Machine-learning estimates, not calculations

m-HfO2, complex of a Na interstitial and a Ti-on-Hf substitution
functional: estimated DFT-HSE06
remark: shallow levels aren't counted
transition level below conduction band (0/-1): 0.75 eV

anatase TiO2, complex of a Mn interstitial and a Cl interstitial
functional: estimated DFT-HSE06
binding energy (positive if they attract) (Fermi level at mid-gap): 0.02 eV

4H-SiC, complex of a Li interstitial and an O-on-C substitution
functional: estimated DFT-HSE06
binding energy (positive if they attract) (between neutral defects): 1.43 eV

alpha-GaN, complex of an Y-on-Ga substitution and a Ti-on-Ga substitution
functional: estimated DFT-HSE06
binding energy (positive if they attract) (between neutral defects): 0.14 eV